Estimates for ideal, clean interfaces

At the ML-predicted r²SCAN+rVV10 level, Fm-3m LaMg3(111) on Cmcm ScSi(111) shows a work of interfacial separation of 1.8 J/m2. According to ML-predicted r²SCAN+rVV10, Ti6Ge5(010) [Ibam] on a Cu3VS4(110) [P-43m] substrate (remark: this method failed a lab check: work of separation) has a work of interfacial separation of 2.49 J/m2.